Surrogate-model predictions

* monoclinic HfO$_{2}$, pair made of C replacing O and a vanadium interstitial: surrogate HSE06 (remark: shallow levels aren't counted) transition level above valence band (0/-1) 3.88 eV